Pt(SeO4)2 [C2/m], at 300 K by ML-r2SCAN+rVV10 => median lifetime (heat carriers) 5.6 ps
copper(II) iodide (CuI2) [No. 12], temperature: 300 K by ML-r2SCAN+rVV10 => median lifetime (heat carriers) 6.7 ps
barium platinate (BaPtO3) [No. 61], temperature: 300 K by ML-r²SCAN => median lifetime (heat carriers) 8.0 ps
AlGaScN3 [No. 9], temperature: 300 K by ML-r²SCAN => median lifetime (heat carriers) 43 ps
SnCdTl2Te4 [No. 121], temperature: 300 K by ML-r2SCAN+rVV10 => median lifetime (heat carriers) 3.68 ps
Fe5Te3Se2O20F5 [Cmc21], at 300 K by ML-r2SCAN+U => median lifetime (heat carriers) 9.3 ps
AlIrVHf [No. 216], temperature: 300 K by ML-r²SCAN => median lifetime (heat carriers) 26.5 ps
TlMn2NdO7 [No. 227], temperature: 300 K by ML-r2SCAN+U => median lifetime (heat carriers) 9.4 ps
MnCdMg14O16 [No. 47], temperature: 300 K by ML-r2SCAN+U => median lifetime (heat carriers) 30.1 ps
ordered Sr0.75Ca0.25O [No. 65], temperature: 300 K by ML-r2SCAN+rVV10 => median lifetime (heat carriers) 17.7 ps
Ta2La2SrO9 [No. 36], temperature: 300 K by ML-r²SCAN => median lifetime (heat carriers) 2.12 ps
Sr6Sc2B3As7P2 [Ibam], at 300 K by ML-r2SCAN+rVV10 => median lifetime (heat carriers) 7.7 ps
NaLuO2 [No. 166], temperature: 300 K by ML-r²SCAN => median lifetime (heat carriers) 11.2 ps
Cd2HgTe3 [No. 156], temperature: 300 K by ML-r²SCAN => median lifetime (heat carriers) 14.2 ps
CaBr2·6H2O [No. 150], temperature: 300 K by ML-r²SCAN => median lifetime (heat carriers) 3.32 ps
InCdPS [No. 129], temperature: 300 K by ML-r²SCAN => median lifetime (heat carriers) 68 ps